Estimated by a model fitted to DFT

## wurtzite GaN, single Nb atom replacing Ga directly beside one Ca atom in place of a host Ga atom
ML-HSE06 results
fixed-charge binding energy (q = 0): 0.72 eV

## A-type La2O3, Cu on La's site next to O on La's site
surrogate HSE06 results
energy lowering upon pairing, Cu_La(0) + O_La(+2) → Cu_La–O_La(+2): 0.9 eV